Values estimated by a neural network (not calculations)

When P63/mmc Cd (0001) on top of Fdd2 Y3Ge5 (001) is calculated with ML-r2SCAN+rVV10, the ΔΦ (Cd relative to Y3Ge5) is -0.35 eV.
When P4/mmm TaRu(101) on Fm-3m VH2(110) is calculated with ML-r2SCAN+rVV10, the ΔΦ (TaRu relative to VH2) is 0.84 eV.
When Cmcm CaAg(001) on Fm-3m Ag(100) is calculated with ML-r2SCAN+rVV10, the ΔΦ (CaAg relative to Ag) is -1.10 eV.
We ran ML-r2SCAN+rVV10 on Pm-3n Nb3Pt (111) on top of P63/mmc PtSb (10-10) and found that its ΔΦ (Nb3Pt relative to PtSb) is -0.77 eV.
When Fm-3m Al (111) on top of Im-3m W (111), fit 3 is calculated with ML-r2SCAN+rVV10, the ΔΦ (Al relative to W) is -0.16 eV.
We ran ML-r2SCAN+rVV10 on Im-3m Mo(110) on P6322 Ni3N(0001) and found that its ΔΦ (Mo relative to Ni3N) is -0.59 eV.
We ran ML-r2SCAN+rVV10 on Fm-3m Pt (110) on top of Fm-3m Ir (110) and found that its ΔΦ (Pt relative to Ir) is 0.45 eV.
We ran ML-r2SCAN+rVV10 on Pnma SrNbO3 (010) on top of Fddd TiSi2 (001) and found that its ΔΦ (SrNbO3 relative to TiSi2) is -1.55 eV.
When Pm-3m LaZn (110) on top of Fd-3m HfW2 (111) is calculated with ML-r2SCAN+rVV10, the ΔΦ (LaZn relative to HfW2) is -1.98 eV.
We ran ML-r2SCAN+rVV10 on P-421c Pd4Se (100) on top of Fm-3m Cu (110), fit 3 and found that its ΔΦ (Pd4Se relative to Cu) is 0.33 eV.
When Pm-3m TbMg (110) on top of Fm-3m TiN (100) is calculated with ML-r2SCAN+rVV10, the ΔΦ (TbMg relative to TiN) is 0.90 eV.
We ran ML-r2SCAN+rVV10 on Fm-3m HoAs (100) on top of I4/mcm CuAl2 (101) and found that its ΔΦ (HoAs relative to CuAl2) is -0.62 eV.
When Fm-3m Co2MnSi(110) on P-6m2 WC(10-10) is calculated with ML-r2SCAN+rVV10, the ΔΦ (Co2MnSi relative to WC) is -0.73 eV.
When I4/mmm WSi2 (101) on top of Im-3m V (100) is calculated with ML-r2SCAN+rVV10, the ΔΦ (WSi2 relative to V) is 1.27 eV.
We ran ML-r2SCAN+rVV10 on Fm-3m Ag (100) on top of Pbcn FeAl3Si2 (001) and found that its ΔΦ (Ag relative to FeAl3Si2) is -0.30 eV.
When Fm-3m CoSi2 (111) on top of P-3m1 HfTe2 (0001), fit 2 is calculated with ML-r2SCAN+rVV10, the ΔΦ (CoSi2 relative to HfTe2) is 0.42 eV.